The In_{Cd} defect in Cu2CdGeSe2S2 (Fmm2) was studied in ML-HSE06 (remark: further charges may be stable), where its transition level above valence band (+1/0) equals 1.2 eV.
Vanadium at the zirconium position in Zr3N4 (I-43d) was studied in ML-HSE06 (remark: further charges may be stable), where its transition level above valence band (+1/0) equals 0.5 eV.
S vacancy in Ag5AlS4 (I-4) was studied in ML-r²SCAN+rVV10 with HSE06 band edges (remark: further charges may be stable), where its transition level above valence band (+1/0) equals 0.7 eV.
F on Te's site in Ag2In2TeSe3 (C2) was studied in ML-r²SCAN+rVV10 with HSE06 band edges (remark: further charges may be stable), where its transition level above valence band (+1/0) equals 0.9 eV.
The Ni_{Fe} defect in LaFeO3 (R-3c) was studied in ML-r²SCAN with HSE06 band edges (remark: further charges may be stable), where its transition level above valence band (+1/0) equals 1.2 eV.
Within ML-r²SCAN with HSE06 band edges, the N_{Si} defect in Os2Si3 (Pbcn) (remark: further charges may be stable) is found to have a transition level above valence band (+1/0) of 0.7 eV.
W on Ta's site in LuTaO4 (I41/a) was studied in ML-r²SCAN with HSE06 band edges (remark: further charges may be stable), where its transition level above valence band (+1/0) equals 4.0 eV.
The I_{S} defect in GaCu2SbTeS6O (P1) was studied in ML-r²SCAN with HSE06 band edges (remark: further charges may be stable), where its transition level above valence band (+1/0) equals 1.0 eV.
Within ML-DD-RSH-CAM, the Cs_{i} defect in CsTa3O8 (C2/c) (remark: further charges may be stable) is found to have a transition level above valence band (+1/0) of 6.1 eV.
The Mg_{Au} defect in Au3NbTe4 (P-43m) was studied in ML-HSE06 (remark: further charges may be stable), where its transition level above valence band (+1/0) equals 0.9 eV.
The Mg_{Cu} defect in Cu2CdGeTeSe3 (Cm) was studied in ML-r²SCAN+rVV10 with HSE06 band edges (remark: further charges may be stable), where its transition level above valence band (+1/0) equals 0.8 eV.
Interstitial Mg in MgZrIrIn (F-43m) was studied in ML-HSE06 (remark: further charges may be stable), where its transition level above valence band (+1/0) equals 1.2 eV.